Surrogate-model predictions

compound  method  work of separation (WoS) [J m⁻²]
Fm-3m TaN(100) on Cmcm NbB(010)  surrogate r2SCAN+rVV10  3.27